Estimates for ideal, clean interfaces

[estimated r2SCAN+rVV10] film of P4/nmm InBi(102) on P6/mmm MgB2(10-10): ideal work of separation = 1.25 J/m^2
[estimated r2SCAN+rVV10] Fm-3m Co2MnSi(111) on P-3m1 Ge2As2Te5(0001) (remark: this method failed a lab check: work of separation): ideal work of separation = 2.35 J/m^2
[estimated r2SCAN+rVV10] film of P63/mmc AuSn(0001) on P4/nmm TmOI(001) (remark: this method failed a lab check: work of separation): ideal work of separation = 0.46 J/m^2
[estimated r2SCAN+rVV10] film of P63/mmc V2AlC(0001) on P63/mmc Ho(10-10): ideal work of separation = 3.55 J/m^2
[estimated r2SCAN+rVV10] film of Pnma SrNbO3(010) on I-4 Cu2ZnSnSe4(100) (remark: this method failed a lab check: work of separation): ideal work of separation = 1.42 J/m^2
[estimated r2SCAN+rVV10] film of Fm-3m Ir2P(110) on Cmcm Nb2B3(010): ideal work of separation = 4.48 J/m^2
[estimated r2SCAN+rVV10] film of Fm-3m LiBr(110) on Fd-3m Si(111): ideal work of separation = 0.66 J/m^2
[estimated r2SCAN+rVV10] film of I4/mcm Mo5Si3(101) on P21/c MoO2(010): ideal work of separation = 2.37 J/m^2
[estimated r2SCAN+rVV10] Cmc21 SrBi2Ta2O9(100) on Pa-3 RuS2(100): ideal work of separation = 1.52 J/m^2
[estimated r2SCAN+rVV10] film of Pm-3m TmIn3(110) on P-3m1 SnS2(0001) (remark: this method failed a lab check: work of separation): ideal work of separation = 1.39 J/m^2
[estimated r2SCAN+rVV10] film of C2/m Nb2Se(001) on P4/mmm CuAu(110): ideal work of separation = 1.51 J/m^2
[estimated r2SCAN+rVV10] P63/mmc CaIn2P2(10-12) on P4/nmm LaCuOS(101): ideal work of separation = 1.53 J/m^2